Properties predicted by machine learning for real and hypothetical materials (not calculations)

Calculations on an O vacancy defect (VO) in Sr2YSbO6 [#148] (in the growth regime where the defect forms most readily) with ML-r2SCAN with HSE06 band edges (remark: further charges may be stable) yield a formation energy with Fermi level in mid gap of 1.73 eV.